Estimates from a network trained on simulations for real and hypothetical materials (not simulated directly)

Q: What does ML-r2SCAN with HSE06 band edges give for the point defect Sn$_{As}$ in Cu$_6$Hg$_3$As$_4$S$_{12}$ (space group R3) (remark: further charges may be stable)?
A: The acceptor level (0/-) above E$_v$ is 0.06 eV.

Task: estimate the ML-HSE result for the point defect In$_{Ge}$ in Ag$_2$BeGeSe$_4$ (space group I$\bar{4}$) (remark: further charges may be stable).
Answer: acceptor level (0/-) above E$_v$ 0.07 eV

Q: What does ML-DD-RSH-CAM give for the point defect Nb$_{Sc}$ in Ca$_2$ScTaO$_6$ (space group P$\bar{1}$) (remark: further charges may be stable)?
A: The acceptor level (0/-) above E$_v$ is 5.88 eV.

Q: What does ML-HSE give for the point defect Si$_{Sb}$ in Sr$_3$Al$_3$Ge$_2$SbO$_{14}$ (space group P321) (remark: further charges may be stable)?
A: The acceptor level (0/-) above E$_v$ is 1.62 eV.

Q: What does ML-r2SCAN with HSE06 band edges give for the point defect Ho$_{Zr}$ in Zr$_3$N$_4$ (space group Pnma) (remark: further charges may be stable; 4f levels left out)?
A: The acceptor level (0/-) above E$_v$ is 0.00 eV.

Task: estimate the ML-r2SCAN with HSE06 band edges result for Gd on Ce's site in CeO2 (space group Fm-3m) (remark: further charges may be stable; 4f levels left out).
Answer: acceptor level (0/-) above E$_v$ 0.76 eV

Q: What does ML-DD-RSH-CAM give for the point defect Sb$_{Ge}$ in CaGeN$_2$ (space group I$\bar{4}$2d) (remark: further charges may be stable)?
A: The acceptor level (0/-) above E$_v$ is 3.59 eV.

Q: What does ML-r2SCAN+rVV10 with HSE06 band edges give for Ge on S's site in Hf3Sn2S8 (space group Pbam) (remark: further charges may be stable)?
A: The acceptor level (0/-) above E$_v$ is 0.79 eV.

Task: estimate the ML-HSE result for Ag vacancy in BaInAgSe3 (space group Cmcm) (remark: further charges may be stable).
Answer: acceptor level (0/-) above E$_v$ 0.05 eV

Q: What does ML-DD-RSH-CAM give for As vacancy in GaAlAs2 (space group P-4m2) (remark: further charges may be stable)?
A: The acceptor level (0/-) above E$_v$ is 1.30 eV.

Q: What does ML-r2SCAN with HSE06 band edges give for the point defect P$_{i}$ in ordered AlAs$_{0.5}$P$_{0.5}$ (space group R3m) (remark: further charges may be stable)?
A: The acceptor level (0/-) above E$_v$ is 1.17 eV.

Q: What does ML-HSE give for the point defect Na$_{In}$ in Na$_2$ScInO$_4$ (space group P$\bar{3}$m1) (remark: further charges may be stable)?
A: The acceptor level (0/-) above E$_v$ is 0.71 eV.

Task: estimate the ML-HSE result for the point defect v$_{Ba}$ in BaMg$_2$Bi$_2$ (space group P$\bar{3}$m1) (remark: further charges may be stable).
Answer: acceptor level (0/-) above E$_v$ 0.01 eV

Q: What does ML-r2SCAN with HSE06 band edges give for the point defect O$_{i}$ in CdSiO$_3$ (space group P$\bar{1}$) (remark: further charges may be stable)?
A: The acceptor level (0/-) above E$_v$ is 2.55 eV.

Task: estimate the ML-r2SCAN+rVV10 with HSE06 band edges result for the point defect Al$_{Se}$ in Cs$_6$Te$_2$As$_2$Se$_7$S$_3$ (space group Pmn2$_1$) (remark: further charges may be stable).
Answer: acceptor level (0/-) above E$_v$ 1.35 eV

Task: estimate the ML-r2SCAN with HSE06 band edges result for the point defect Rh$_{O}$ in K$_2$Mn$_2$Si$_3$O$_9$ (space group Pc) (remark: further charges may be stable).
Answer: acceptor level (0/-) above E$_v$ 2.61 eV

Task: estimate the ML-r2SCAN with HSE06 band edges result for the point defect O$_{Se}$ in Ga$_4$Sb$_3$Se$_4$ (space group P312) (remark: further charges may be stable).
Answer: acceptor level (0/-) above E$_v$ 1.08 eV

Q: What does ML-r2SCAN with HSE06 band edges give for the point defect Sc$_{As}$ in CdAs$_2$ (space group P4$_3$2$_1$2) (remark: further charges may be stable)?
A: The acceptor level (0/-) above E$_v$ is 0.84 eV.

Task: estimate the ML-DD-RSH-CAM result for the point defect v$_{S}$ in RbAlS$_3$ (space group Cc) (remark: further charges may be stable).
Answer: acceptor level (0/-) above E$_v$ 3.77 eV

Q: What does ML-HSE give for the point defect v$_{Pt}$ in NbPtIn (space group F$\bar{4}$3m) (remark: further charges may be stable)?
A: The acceptor level (0/-) above E$_v$ is 0.79 eV.

Task: estimate the ML-r2SCAN+rVV10 with HSE06 band edges result for As on Se's site in Ba4Hf2GaSe9 (space group P21) (remark: further charges may be stable).
Answer: acceptor level (0/-) above E$_v$ 0.37 eV

Q: What does ML-HSE give for C on As's site in As2S5 (space group P-1) (remark: further charges may be stable)?
A: The acceptor level (0/-) above E$_v$ is 1.03 eV.

Task: estimate the ML-r2SCAN with HSE06 band edges result for the point defect v$_{O}$ in YGaTeO$_6$ (space group P$\bar{3}$1c) (remark: further charges may be stable).
Answer: acceptor level (0/-) above E$_v$ 4.40 eV

Task: estimate the ML-HSE result for the point defect H$_{i}$ in HoPdBi (space group F$\bar{4}$3m) (remark: further charges may be stable; 4f levels left out).
Answer: acceptor level (0/-) above E$_v$ 0.00 eV

Task: estimate the ML-r2SCAN with HSE06 band edges result for the point defect Ca$_{Tl}$ in CaTl$_2$S$_4$ (space group Cccm) (remark: further charges may be stable).
Answer: acceptor level (0/-) above E$_v$ 0.54 eV

Task: estimate the ML-r2SCAN+rVV10 with HSE06 band edges result for the point defect Te$_{Sb}$ in Rb$_2$AgSb (space group Cmcm) (remark: further charges may be stable).
Answer: acceptor level (0/-) above E$_v$ 1.73 eV

Q: What does ML-r2SCAN with HSE06 band edges give for Pt on Se's site in Mg5Se4S (space group Immm) (remark: further charges may be stable)?
A: The acceptor level (0/-) above E$_v$ is 1.72 eV.

Task: estimate the ML-HSE result for the point defect S$_{Hg}$ in Hg$_3$BeS$_4$ (space group I$\bar{4}$2m) (remark: further charges may be stable).
Answer: acceptor level (0/-) above E$_v$ 1.27 eV

Q: What does ML-HSE give for the point defect Sb$_{i}$ in ordered AlSb$_{0.5}$As$_{0.5}$ (space group P$\bar{4}$m2) (remark: further charges may be stable)?
A: The acceptor level (0/-) above E$_v$ is 0.90 eV.

Q: What does ML-HSE give for the point defect Co$_{Sn}$ in Zn$_2$SnSiAs$_4$ (space group I$\bar{4}$) (remark: further charges may be stable)?
A: The acceptor level (0/-) above E$_v$ is 0.17 eV.

Task: estimate the ML-DD-RSH-CAM result for Co on Zn's site in ZnTaO3F (space group P-1) (remark: further charges may be stable).
Answer: acceptor level (0/-) above E$_v$ 6.67 eV

Q: What does ML-r2SCAN with HSE06 band edges give for the point defect C$_{O}$ in Hf$_2$ON$_2$ (space group I4/mmm) (remark: further charges may be stable)?
A: The acceptor level (0/-) above E$_v$ is 2.16 eV.